| crystal | space group | case | method | impurity solution energy relative to its pure element [eV] |
|---|---|---|---|---|
| hexagonal zirconium | P6₃/mmc | dilute Nb dopant | ML-r2SCAN | 0.7 |
| Ag | Fm-3m | dilute S solute | ML-r2SCAN | 0.4 |
| bcc niobium metal | - | dilute Ba dopant | ML-r2SCAN | 4.0 |
| hexagonal hafnium | P6₃/mmc | dilute Ir dopant | ML-r2SCAN | -0.4 |